Rough figures, taken from calculations and perturbed at random.

What does approximate r2SCAN give for the (1+/1-) thermodynamic transition level above the valence band edge of the P_Te–V_Cd complex in cadmium(II) telluride (remark: the host may rearrange around P_Te–v_Cd(+1); the host may rearrange around P_Te–v_Cd(-1); P_Te–v_Cd can rearrange into a lower defect)? about 0.60 eV.
The approximate r2SCAN functional places the (3-/7-) thermodynamic transition level above the valence band edge for C on Si's site next to O on N's site in beta-Si3N4 (P63/m) (remark: some electrons of C_Si–O_N(-3) may be the host's own; C_Si–O_N(-7) can rearrange into a lower defect; the host may rearrange around C_Si–O_N(-7); C_Si–O_N(-7) may not be converged; some electrons of C_Si–O_N(-7) may be the host's own) at 4.40 eV.
The entry for the Ga_Si–Sn_Si complex in elemental silicon records the approximate r2SCAN (0/1-) thermodynamic transition level above the valence band edge as about -0.03 eV.
Within approximate PBE0, the (1+/0) thermodynamic transition level above the valence band edge for Fe_Al in sapphire (aluminium oxide) comes to 1.83 eV.
What does approximate HSE06 give for the (0/2-) thermodynamic transition level above the valence band edge of Al on Hf's site next to Al on Hf's site in monoclinic HfO2 (P21/c)? about 1.8 eV.
Q: What is the approximate r2SCAN (0/1-) thermodynamic transition level above the valence band edge for the Si_Hf–Y_Hf complex in polar orthorhombic hafnium dioxide (No. 29)? A: 0.6 eV.
Turning to the Sc_Hf–H_i complex in baddeleyite-type hafnium dioxide, the approximate PBE0 (0/2-) thermodynamic transition level above the valence band edge amounts to about 4.42 eV.
For the Mg_Ti–Sc_Ti complex in tetragonal strontium titanium oxide (No. 140) (remark: sensitive to the host's soft mode; the perfect host can distort, which the reference lacks; Mg_Ti–Sc_Ti(-1) has rearranged away from the named sites; the host may rearrange around Mg_Ti–Sc_Ti(-1)), the (1-/3-) thermodynamic transition level above the valence band edge at the approximate r2SCAN level of theory is about 0.07 eV.
The (1+/0) thermodynamic transition level above the valence band edge that approximate PBE0 assigns to Mg on Al's site next to N on O's site in α-Al2O3 (R-3c) is 1.79 eV.
Approximate HSE06 (2+/1+) thermodynamic transition level above the valence band edge for the W_Hf–V_Hf complex in monoclinic hafnium dioxide (remark: W_Hf–v_Hf(+2) can rearrange into a lower defect; the host may rearrange around W_Hf–v_Hf(+2); a lower state of W_Hf–v_Hf(+2) may be missing; the host may rearrange around W_Hf–v_Hf(+1); W_Hf–v_Hf can rearrange into a lower defect): about 1.0 eV.
For the Si_Sb–V_Ga complex in gallium(III) antimonide (remark: Si_Sb–v_Ga can rearrange into a lower defect), the approximate HSE06 (1-/2-) thermodynamic transition level above the valence band edge is 0.43 eV.
Property: (2+/0) thermodynamic transition level above the valence band edge; system: Ga on Mg's site next to Ga on Mg's site in MgO (Fm-3m); approximate r2SCAN value: 4.52 eV.
Applied to La on Al's site next to Si on Al's site in alpha-Al2O3 (R-3c), approximate PBE0 gives the (3+/2+) thermodynamic transition level above the valence band edge as about 0.4 eV.
